ML estimates for possibly hypothetical materials (not first-principles results)

Pd2IrTe4 (C2/m) by ML-r2SCAN -> shear modulus 29.6 GPa
tetragonal Cu2MoS4 (No. 111), H interstitial by ML-r²SCAN+rVV10 with HSE06 band edges (remark: further charges may be stable) -> transition level above valence band (+1/0) 0.95 eV
Sb16Sn10Se37Te37 glass by ML-r²SCAN+D3 (remark: a learned potential made the glass) -> formation energy -0.07 eV/atom
rhombohedral ordered Zr0.25Ti0.75Ni (No. 146) by ML-r²SCAN+rVV10, quasi-harmonic to first order -> mean linear thermal expansion at 300 K by r2SCAN 9.2 10⁻⁶/K
monoclinic Pd4AgAu3 (No. 10) by ML-r²SCAN, quasi-harmonic to first order -> mean linear thermal expansion at 300 K by r2SCAN 13.7 10⁻⁶/K
monoclinic InY7N8 (No. 8), neutral In vacancy, In-rich by ML-r2SCAN -> defect formation energy 4.00 eV
Fe15Cu17Re2N18 (P63mc), neutral N vacancy, N-rich by ML-r2SCAN -> defect formation energy 0.30 eV
monoclinic CsPaGeO5 (No. 15), (010) facet by ML-r2SCAN -> surface energy 0.70 J/m²
W (Im-3m), dilute Sn solute by ML-r2SCAN -> heat of solution from its element 1.84 eV
PbHf0.75Sn0.25O3/Sr0.5Ca0.5Zr0.75Ti0.25O3 on SrSnO3(001) by an ML model of a dielectric-dependent hybrid + spin-orbit coupling (remark: this method failed a lab check) -> hole barrier from the first layer into the second 1.05 eV
Ca3SiTe3As6 (P21) by ML-HSE06 -> predicted band gap 1.27 eV
orthorhombic V2GeTeSe2 (No. 44), (010) facet by ML-RPBE -> adsorption energy of H by RPBE 0.31 eV
hexagonal CsTa2Se4 (No. 187) by ML-r2SCAN -> predicted band gap 0.00 eV
triclinic ordered Hf0.5Zr0.5O2 (No. 2), Al dopant on a Zr site by ML-r²SCAN with HSE06 band edges (remark: further charges may be stable) -> transition level above valence band (0/-1) 1.17 eV
Sb(01-12)/1L SnS contact by ML-r²SCAN+rVV10 with HSE06 band edges (remark: this method failed a lab check) -> electron barrier 1.06 eV
Fe2CrVO6 (R3) by ML-r²SCAN+U and HSE06 -> static permittivity 17.7
La0.56W0.44O0.665N0.997 glass by ML-r²SCAN+rVV10 (remark: a learned potential made the glass) -> density 7.26 g/cm³
Nb2(SO4)(TeO3)2 (C2/c), interstitial H, in the growth that favours it most by ML-r²SCAN with HSE06 band edges (remark: further charges may be stable) -> formation energy with Fermi level in mid gap 0.04 eV
monoclinic CsEuVS4 (No. 11) by ML-HSE06+D3 -> predicted band gap 1.26 eV
Ca2Ge (Pnma), Ca and Ge on each other's sites, charge: 0 by ML-r2SCAN -> energy to exchange two nearby atoms 4.91 eV
antifluorite Na2O by ML-r²SCANh -> predicted band gap 3.49 eV
orthorhombic MgBe2S3 (No. 36), (010) facet by ML-r²SCAN+rVV10 -> surface energy 0.72 J/m²
SrRh2O6 (P-31m), (0001) surface, from the bulk band edges by ML-HSE06 -> ionization potential 4.42 eV
orthorhombic CoRh2 (No. 71) by ML-PBEsol -> resistivity at 300 K 9.1 μΩ cm